Calculated results with some random noise added

Calculations on substitutional N on the O sublattice paired with N replacing an O atom in sapphire (Al2O3) with approximate HSE06 yield a complex binding energy for total charge -1 of 0.15 eV.
With approximate HSE06, we obtain for interstitial O beside Hf substituting for Zr in monoclinic ZrO2 (space group P21/c) a Fermi-level-dependent binding energy at the conduction band's bottom of -0.2 eV.
With approximate HSE06, we obtain for a nearest-neighbor pair of a Li_i interstitial and substitutional Mg on the Hf sublattice in monoclinic HfO2 a E_B (neutral) of 5.2 eV.
Calculations on substitutional Si on the C site and a single O atom replacing C on neighbouring sites in 4H-SiC with approximate HSE06 yield a binding energy evaluated at mid-gap of 0.11 eV.
Calculations on a Si_Ga substitution beside hafnium replacing a gallium atom in β-Ga2O3 (space group C2/m) with approximate HSE06 yield a neutral complex dissociation energy of -0.14 eV.
With approximate HSE06, we obtain for Sr occupying one Hf site directly beside Sr at a site normally held by Hf in HfZrO4 (space group Pc) (an ordered alloy) (remark: the host may rearrange around Sr_Hf–Sr_Hf(+1); a lower state of Sr_Hf–Sr_Hf(+1) may be missing; the host may rearrange around Sr_Hf(+1)) a binding energy (attraction positive) for Sr_Hf(0) + Sr_Hf(+1) → Sr_Hf–Sr_Hf(+1) of 0.65 eV.
With approximate HSE06, we obtain for the Al_Ga-Li_Ga complex in wurtzite GaN a stabilization energy of the pair in Al_Ga(0) + Li_Ga(0) → Al_Ga–Li_Ga(0) of 0.02 eV.